Machine-learning estimates, not calculations

| compound | system | functional | remark | acceptor level (0/-1) below E_c [eV] |
|---|---|---|---|---|
| periclase (MgO) | hydrogen–niobium defect pair (Hᵢ–Nb_Mg) | ML-HSE | shallow levels aren't counted | 0.59 |